Machine-learning estimates, not calculations

With ML-r2SCAN+rVV10, we obtain for trigonal CaMg2As2(10-11) with a cubic Ca(100) overlayer (remark: this method failed a lab check: work of separation) a work of separation of 0.8 J m-2.
Calculations on tetragonal ZrSiS(001) with a bcc W(110) overlayer with ML-r2SCAN+rVV10 yield a work of separation of 2.2 J m-2.
Calculations on Zr(0001) on ZrO2(001) (baddeleyite structure) with ML-r2SCAN+rVV10 (remark: this method failed a lab check: a work of adhesion's change between two substrates) yield a work of separation of 2.7 J m-2.
Calculations on MAX-phase Zr2InN(0001) with a cubic CoGa(111) overlayer with ML-r2SCAN+rVV10 yield a work of separation of 4.7 J m-2.
With ML-r2SCAN+rVV10, we obtain for C15 LuIr2(110) with a rhombohedral LaCuO3(10-14) overlayer a work of separation of 4.3 J m-2.
With ML-r2SCAN+rVV10, we obtain for rock-salt MgO(100) with a cubic YIr2(110) overlayer (remark: this method failed a lab check: work of separation) a work of separation of 1.2 J m-2.
Calculations on Pm-3m YPt3(100) on Fm-3m Au(100) with ML-r2SCAN+rVV10 yield a work of separation of 3.5 J m-2.
Calculations on RuSi(110) (caesium chloride type) with an AgMg(110) overlayer with ML-r2SCAN+rVV10 (remark: this method has passed no lab check, and failed one on pairs that react) yield a work of separation of 2.5 J m-2.
With ML-r2SCAN+rVV10, we obtain for P42/mnm MoO2(101) on P63/mmc Ru(10-11) a work of separation of 3.1 J m-2.
With ML-r2SCAN+rVV10, we obtain for Pm-3m CuAu3(100) on Cmcm ZrSi2(010) a work of separation of 3.1 J m-2.
Calculations on cubic AlP(100) with a trigonal BaSb2O6(10-12) overlayer with ML-r2SCAN+rVV10 yield a work of separation of 2.7 J m-2.
Calculations on tetragonal Ba4Sb2O(001) with a hexagonal Zn(0001) overlayer with ML-r2SCAN+rVV10 (remark: this method failed a lab check: work of separation) yield a work of separation of 0.9 J m-2.
Calculations on tetragonal CaHI(001) with an orthorhombic LaAsTe(001) overlayer with ML-r2SCAN+rVV10 yield a work of separation of 0.3 J m-2.
With ML-r2SCAN+rVV10, we obtain for rock-salt NdTe(100) with a hexagonal LaCu2(0001) overlayer a work of separation of 1.6 J m-2.
With ML-r2SCAN+rVV10, we obtain for rock-salt NdSb(100) with a cubic MgPd(111) overlayer a work of separation of 1.7 J m-2.
With ML-r2SCAN+rVV10, we obtain for cubic NiAl(110) with an orthorhombic Ru5Si3(010) overlayer a work of separation of 3.6 J m-2.
Calculations on P63/mmc PdTe(0001) on Imm2 Cu2GeTe3(101) with ML-r2SCAN+rVV10 yield a work of separation of 1.4 J m-2.
With ML-r2SCAN+rVV10, we obtain for cubic CuI(100) with a hexagonal Ti2GaC(0001) overlayer (remark: this method failed a lab check: work of separation) a work of separation of 2.2 J m-2.
Calculations on R-3c MgCO3(10-14) on P-421m AgYTe2(100) with ML-r2SCAN+rVV10 yield a work of separation of 0.2 J m-2.
With ML-r2SCAN+rVV10, we obtain for trigonal SiTe2(0001) with a fcc Pt(111) overlayer a work of separation of 2 J m-2.
Calculations on hexagonal Pt2Si3(10-10) with a hexagonal MoN(10-10) overlayer with ML-r2SCAN+rVV10 yield a work of separation of 2.4 J m-2.
With ML-r2SCAN+rVV10, we obtain for fcc Ag(111) with a tetragonal Pd4Se(100) overlayer a work of separation of 2.9 J m-2.
Calculations on InSe(0001) [P63/mmc] with an orthorhombic IrGe(101) overlayer with ML-r2SCAN+rVV10 (remark: this method failed a lab check: work of separation) yield a work of separation of 0.4 J m-2.
With ML-r2SCAN+rVV10, we obtain for Zr(0001) on B-ended ScB2(11−21) (aluminium diboride structure) (remark: this method has passed no lab check, and failed one on pairs that react) a work of separation of 5 J m-2.
With ML-r2SCAN+rVV10, we obtain for fluorite CaF2(111) with a monoclinic InTaO4(010) overlayer a work of separation of 0.6 J m-2.
Calculations on TaN(11-20) [P-62m] with a rock-salt TbAs(100) overlayer with ML-r2SCAN+rVV10 yield a work of separation of 1.4 J m-2.
Calculations on trigonal La2O2S(01-11) with a tetragonal Sr2TiO4(001) overlayer with ML-r2SCAN+rVV10 yield a work of separation of 1 J m-2.
Calculations on R-3m NaInSe2(10-14) on P-43m Cu3NbSe4(100) with ML-r2SCAN+rVV10 yield a work of separation of 0.7 J m-2.
Calculations on trigonal GeO2(10-10) with a WC-type MoP(0001) overlayer with ML-r2SCAN+rVV10 (remark: this method failed a lab check: work of separation) yield a work of separation of 3.5 J m-2.
Calculations on rutile CoF2(100) with an orthorhombic Zr3AlN(021) overlayer with ML-r2SCAN+rVV10 (remark: this method failed a lab check: work of separation) yield a work of separation of 2.7 J m-2.
Calculations on tetragonal V3B2(201) with an orthorhombic ScGe2(021) overlayer with ML-r2SCAN+rVV10 yield a work of separation of 3.2 J m-2.
With ML-r2SCAN+rVV10, we obtain for fcc Ac(110) with a cubic NbC(100) overlayer a work of separation of 1.7 J m-2.